## orthorhombic Gd3NbO7(100)/tetragonal BaTiO3(100) heterojunction
ML-r2SCAN+rVV10 with HSE06 band edges results
remark: 4f levels left out
valence band step from BaTiO3 to Gd3NbO7: -0.07 eV

## HfSe2 monolayer in contact with Ti3C2Cl2
ML-r2SCAN+rVV10 with HSE06 band edges results
remark: this method failed a lab check
Ec − EF at the interface: 0.23 eV